RbAlTi2N4 (R-3m), neutral N vacancy, N-rich by ML-r2SCAN → E_f 2.6 eV
GeK3 (#3), neutral vacancy on the K sublattice (VK), K-rich by ML-r2SCAN → E_f 0.6 eV
IrSc (#221), neutral vacancy on the Sc sublattice (VSc), Sc-rich by ML-r2SCAN → E_f 4.2 eV
CCoPr2 (#71), neutral vacancy on the Co sublattice (VCo), Co-rich by ML-r2SCAN → E_f 1.5 eV